compound; symmetry; functional; remark; result
RhPb2/α-Ga2O3(11-20) Schottky contact; -; ML-DFT (r2SCAN); -; interface energy 1.15 J/m²
Zr3PdPt2Ga2Al; Amm2, No. 38; ML-DFT (r2SCAN); -; shear modulus 73 GPa
Ca3Pt2Si3 (010) surface; Cmcm, No. 63; ML-RPBE; -; adsorption energy of N by RPBE -0.59 eV
crystalline BeNb/a-HfSiO4; -; ML-DFT (r2SCAN); "a learned potential made the glass; this method failed a lab check"; effective work function 4.00 eV